Estimates for ideal, clean interfaces

* tungsten diphosphide (111) (Cmc2_1)/magnesium silicide (111) (Fm-3m) interface: ML-estimated r2SCAN+rVV10 (remark: this method failed a lab check: work of separation) work of separation 1.45 J/m²
* indium(001) (I4/mmm)/titanium dioxide (112) (I4_1/amd) interface: ML-estimated r2SCAN+rVV10 (remark: this method failed a lab check: work of separation) work of separation 0.56 J/m²
* indium(101) (I4/mmm)/GST124(0001) (R-3m) interface: ML-estimated r2SCAN+rVV10 (remark: this method failed a lab check: work of separation) work of separation 0.48 J/m²
* zirconium monosilicide (001) (Cmcm)/aluminum titanate (010) (Cmcm) interface: ML-estimated r2SCAN+rVV10 (remark: this method failed a lab check: work of separation) work of separation 1.6 J/m²
* PdHg(111) (P4/mmm)/TaNi2(001) (I4/mmm) interface: ML-estimated r2SCAN+rVV10 work of separation 3.52 J/m²
* Fm-3m Ac(111) on Fd-3m ScNi2(111): ML-estimated r2SCAN+rVV10 work of separation 2.91 J/m²
* B-terminated aluminium diboride-type niobium diboride (0001) with a CuZn(110) overlayer: ML-estimated r2SCAN+rVV10 (remark: this method has passed no lab check, and failed one on pairs that react) work of separation 2.8 J/m²
* palladium monotelluride (0001) (P6_3/mmc)/Ba2ZrS4(001) (I4/mmm) interface: ML-estimated r2SCAN+rVV10 (remark: this method failed a lab check: work of separation) work of separation 0.91 J/m²
* Mg-terminated cubic perovskite-type potassium magnesium fluoride (001) with an iron(110) overlayer: ML-estimated r2SCAN+rVV10 (remark: this method failed a lab check: a work of adhesion's change between two substrates) work of separation 0.59 J/m²
* Pt5Se4(001) (P2_1/c)/scandium monosilicide (010) (Cmcm) interface: ML-estimated r2SCAN+rVV10 work of separation 2.31 J/m²
* P42/mnm MoO2(001) on Pm-3m CsAu(110): ML-estimated r2SCAN+rVV10 (remark: this method failed a lab check: work of separation) work of separation 0.9 J/m²
* tin selenide (100) (Pnma)/lithium fluoride (100) (Fm-3m) interface: ML-estimated r2SCAN+rVV10 work of separation 0.28 J/m²
* NbGa3(101) (I4/mmm)/dicalcium aluminate (010) (Ima2) interface: ML-estimated r2SCAN+rVV10 (remark: this method failed a lab check: work of separation) work of separation 1.37 J/m²
* Pm-3m TiRu(100) on Pm-3m Sc3InN(100): ML-estimated r2SCAN+rVV10 work of separation 5.11 J/m²
* P-6m2 NbN(10-10) on Pnma Ir2Si(001): ML-estimated r2SCAN+rVV10 work of separation 2.34 J/m²
* YPt2(110) (Fd-3m)/RbLaSe2(11-20) (R-3m) interface: ML-estimated r2SCAN+rVV10 (remark: this method failed a lab check: work of separation) work of separation 1.14 J/m²
* RbDyO2(10-14) (R-3m)/RbHoO2(10-14) (R-3m) interface: ML-estimated r2SCAN+rVV10 work of separation 1.55 J/m²
* TaN-terminated ε-Fe2N-type ditantalum nitride (−12−11) with a titanium(0001) overlayer: ML-estimated r2SCAN+rVV10 (remark: this method has passed no lab check, and failed one on pairs that react) work of separation 4.46 J/m²
* Pm-3m YMg(100) on P42/nmc HfO2(001): ML-estimated r2SCAN+rVV10 (remark: this method failed a lab check: work of separation) work of separation 1.92 J/m²
* niobium arsenide (101) (I4_1md)/lead telluride (110) (Fm-3m) interface: ML-estimated r2SCAN+rVV10 (remark: this method failed a lab check: work of separation) work of separation 1.09 J/m²
* magnesium(10-10) (P6_3/mmc)/silicon(111) (Fd-3m) interface: ML-estimated r2SCAN+rVV10 (remark: this method failed a lab check: work of separation) work of separation 2.01 J/m²
* Fm-3m Pb(100) on Amm2 BaTiO3(010): ML-estimated r2SCAN+rVV10 (remark: this method failed a lab check: work of separation) work of separation 0.48 J/m²
* FeNi3(110) (Pm-3m)/trinickel silicide (100) (Pm-3m) interface: ML-estimated r2SCAN+rVV10 work of separation 4.5 J/m²
* zinc tin phosphide (110) (I-42d)/platinum dioxide (100) (Pnnm) interface: ML-estimated r2SCAN+rVV10 work of separation 2.33 J/m²
* tantalum diantimonide (20-1) (C2/m)/chromium antimonide (0001) (P6_3/mmc) interface: ML-estimated r2SCAN+rVV10 work of separation 1.93 J/m²
* potassium magnesium hydride (110) (Pm-3m)/HfGeTe4(010) (Cmc2_1) interface: ML-estimated r2SCAN+rVV10 work of separation 0.48 J/m²
* potassium triselenide (110) (Cmc2_1)/nickel fluoride (100) (P4_2/mnm) interface: ML-estimated r2SCAN+rVV10 work of separation 0.46 J/m²
* Ti3Se4(10-10) (P6_3/m)/praseodymium dihydride (110) (Fm-3m) interface: ML-estimated r2SCAN+rVV10 work of separation 1.42 J/m²
* nickel antimonide (10-11) (P6_3/mmc)/thorium monophosphide (100) (Fm-3m) interface: ML-estimated r2SCAN+rVV10 work of separation 2.19 J/m²
* trinickel diselenide (01-12) (R32)/NbRu(110) (P4/mmm) interface: ML-estimated r2SCAN+rVV10 work of separation 2.82 J/m²
* diplatinum silicide (101) (I4/mmm)/zinc rhodium oxide (110) (Fd-3m) interface: ML-estimated r2SCAN+rVV10 (remark: this method failed a lab check: work of separation) work of separation 2.14 J/m²
* PdHg(101) (P4/mmm)/SrCaSi(001) (Pnma) interface: ML-estimated r2SCAN+rVV10 (remark: this method failed a lab check: work of separation) work of separation 1.6 J/m²